Learned estimates of DFT results (not first-principles results).

ML-r²SCAN+rVV10 with HSE06 band edges run on Ag₂Al₂Se₃S (space group P2₁/c, no. 14), vacant sulfur site (Va_{S}) (remark: further charges may be stable) finished: transition level above valence band (0/-1) = 2.27 eV
ML-r²SCAN+rVV10 run on C₁₄H₁₇NO₂ (space group P2₁, no. 4) finished: energy of formation = -0.17 eV per atom
ML-r²SCAN+U run on SrTiO₂ (space group Cmmm, no. 65) finished: energy of formation = -2.85 eV per atom
ML-r²SCAN run on Cr₉SnO₂₅ (space group P4/mmm, no. 123), neutral vacant tin site (Va_{Sn}), tin-rich environment finished: defect formation energy = 7.78 eV
ML-r²SCAN+rVV10 run on Ag5Mg4Se4Zn5 (space group I4/mmm) finished: energy of formation = -0.45 eV per atom
ML-r²SCAN run on LaNiB (space group Pbca, no. 61) finished: estimated band gap = 0.00 eV
ML-r²SCAN on a learned potential's paths run on Sr₂NiPd₃ (space group Pmm2, no. 25), vacancy-mediated palladium self-diffusion, path: the easiest finished: migration barrier = 1.02 eV
ML-r²SCAN run on amorphous aluminum magnesium silicon oxide (Al₀.₆₂Mg₀.₂₂Si₀.₁₆O₁.₄₇) (remark: a learned potential made the glass) finished: formation energy = -3.04 eV/atom
ML-r²SCAN run on Li4TlZn4BiC8 (space group P4/mmm) finished: plasma frequency = 4.27 eV
ML-r²SCAN run on interface between Ta₃Sn and ZnTe(001) finished: interface energy = 1.02 J/m²
ML-r²SCAN+rVV10 run on CrOI (2L) (remark: this method failed a lab check) finished: work of separation = 0.265 J/m²
ML-r²SCANh run on Li₂Hf₄Si₃Ag₆PtO₂₀ (space group Pm, no. 6) (remark: without LO-TO splitting) finished: top optical phonon = 990 cm⁻¹
ML-r²SCAN run on interface between Ag and AlSb(001) finished: interface energy = 0.67 J/m²
ML-r²SCAN with HSE06 band edges run on Sr6ZrO8 (space group Fm-3m), Cl on O's site, in the growth that favours it most (remark: further charges may be stable) finished: formation energy with Fermi level in mid gap = -0.68 eV
ML-r²SCAN+rVV10 run on a-Se-As-S (30 at.% As and 6 at.% S, balance Se) (remark: a learned potential made the glass) finished: density = 4.25 g/cm³
an ML model of the study of a defect (r²SCAN+rVV10, against HSE06's band edges) run on CdIn₄As₄S (space group R3m, no. 160), interstitial hydrogen (Hᵢ) (remark: further charges may be stable) finished: defect's formation energy in mid-gap, under the growth that favours it = 1.25 eV